{"compound": "EuS3O9", "space_group": "C2", "method": "ML-HSE06", "predicted band gap [eV]": 1.8}
{"compound": "BaCa5Sb3Sn2", "space_group": "C222, no. 21", "method": "ML-HSE06", "predicted band gap [eV]": 0.0}